Values estimated by a neural network for real and hypothetical materials (not calculations).

Q: What does an ML model of a dielectric-dependent hybrid + spin-orbit coupling give for the LaGaO3/BaGeO3 heterojunction, strained to PbZr0.5Ti0.5O3 (001) (remark: this method failed a lab check)?
A: The Ev(LaGaO3) - Ev(BaGeO3) is -0.11 eV.